Mg5In10Co (P-1); ML-r²SCAN; free-carrier plasma frequency: 4.62 eV
In2Ga3O6 (Pnnm); ML-r²SCAN; mh*: 2.34 m_e
Cs4ZnSb2 (R-3m); ML-r²SCAN; ε∞: 4.83
AsAl2Te3 (P-3m1); ML-r²SCAN; predicted bandgap energy: 0.00 eV
β-(Al0.75Ga0.25)2O3–β-(Al0.375Ga0.625)2O3 heterointerface grown on β-Al1.25In0.25Ga0.5O3(001); an ML model of a dielectric-dependent hybrid + spin-orbit coupling (remark: this method failed a lab check); conduction band offset (β-Al0.75Ga1.25O3 relative to β-Al1.5Ga0.5O3): -0.67 eV
Sr3Si4Mo2O17 (P-1); ML-r2SCAN, quasi-harmonic to first order; mean linear thermal expansion coefficient at 300 K from r2SCAN: 8.7 10⁻⁶/K
Ag2NiGeO4 (P2/m); ML-r2SCAN+U; predicted bandgap energy: 0.93 eV
interface between amorphous Al0.5Dy0.5O1.09N0.27 and Ge7Sn; ML-r2SCAN with hybrid band edges (remark: a learned potential made the glass; this method failed a lab check; 4f levels left out); conduction band offset (Al0.5Dy0.5O1.09N0.27 relative to Ge7Sn): 2.80 eV
Al16In3Ga8Ni6 (P4/mmm); ML-r²SCAN; predicted bandgap energy: 0.00 eV
Fm-3m SrTe(100) on P-3m1 Ag2BaS2(0001); ML-r2SCAN+rVV10 with HSE06 band edges; valence band offset (SrTe relative to Ag2BaS2): 0.44 eV
Mg4NpTiFeO10 (Cm); ML-r2SCAN+U (remark: without LO-TO splitting); top zone-centre optical mode: 729 1/cm
HgSc2F6 (Fd-3m), hydrogen in an interstitial position (H_{i}); an ML model of the study of a defect (r2SCAN+rVV10, against HSE06's band edges) (remark: further charges may be stable); energy of formation of the defect with the Fermi energy at the gap centre, in the growth limit that favours it: 1.85 eV
amorphous Zr27Si60Bi13; ML-r²SCAN (remark: a learned potential made the glass; the modulus is about 15% above a fully relaxed glass's); Young's modulus E: 93 GPa
Rh(111) on TiB(101) (FeB structure); ML-r2SCAN+rVV10 (remark: this method failed a lab check); W_sep: 4.97 J m⁻²
Ga4V2O9 (C2/c); ML-r2SCAN+U; mh*: 12.3 m_e
Ag(100)/1L PtSe2 junction; ML-r2SCAN+rVV10 with HSE06 band edges (remark: this method failed a lab check); n-type Schottky barrier height: 0.75 eV